Estimated by a model fitted to DFT

| formula | theory | remark | interface separation energy [J/m2] |
|---|---|---|---|
| interface between Pb(111) and NaTaO3(001) | estimated r2SCAN+rVV10 | this method failed a lab check: a work of adhesion's change between two substrates | 0.37 |